Within ML-r2SCAN+rVV10 with HSE06 band edges, P63mc BeO(10-10) on F-43m BAs(110) is found to have a VBO (BeO − BAs) of -4.2 eV.

Within ML-r2SCAN+rVV10, BeReSN2H [R3m] is found to have a shear modulus G of 77 GPa.

The (110) surface of Ba2Ge2O7 [C2/m] (from the bulk band edges) was studied in ML-r2SCAN+U, where its ionization potential equals 5.5 eV.

The lithium–bismuth anti-site defect pair in BiSn$_{3}$Li$_{8}$Na$_{4}$ [Pm$\bar{3}$m] (charge: 0) was studied in ML-DFT-r2SCAN, where its formation energy of a close antisite pair equals 1.6 eV.

Within ML-DFT-r2SCAN, the iron–silver anti-site defect pair in Ag$_{3}$Fe [Pm$\bar{3}$m] (charge: 0) is found to have a formation energy of a close antisite pair of 0.2 eV.

Within ML-DFT-r2SCAN, amorphous ZrO$_{2}$ covered by Co$_{3}$In (remark: a learned potential made the glass; this method failed a lab check) is found to have an effective work function of the metal on the dielectric of 4.1 eV.

CdS(0001) covered by YZn was studied in ML-r2SCAN with HSE06 band edges (remark: this method failed a lab check), where its n-SBH equals -0.4 eV.

Within ML-r2SCAN with HSE06's shift, amorphous Ta44Ga33Hf23 oxide (remark: a learned potential made the glass; this method failed a lab check) is found to have a predicted band gap energy by the Tauc method of 4.9 eV.

Within ML-DFT-r2SCAN, La$_{6}$H$_{5}$In [Cmmm] is found to have a predicted energy gap of 0.0 eV.

Nb$_{3}$SIBr$_{3}$Cl$_{3}$ [P$\bar{3}$m1] was studied in ML-DFT-r2SCAN, where its r2SCAN electronic dielectric constant equals 6.2.

Au$_{9}$Pt$_{2}$Pd$_{3}$Mo$_{3}$Cr [Cmm2] was studied in ML-DFT-r2SCAN, where its shear modulus G equals 49 GPa.

Yb3Ti2In3 [C2] was studied in ML-DFT-r2SCAN, where its plasma frequency equals 1.4 eV.